Ba2CaCr2Se6 in I4/mmm by ML-r2SCAN+U → widest phonon gap 11 cm-1
SrCa₄PtRh in P4₂/mnm, #136 by ML-r²SCAN → mean sound speed 2.27 km/s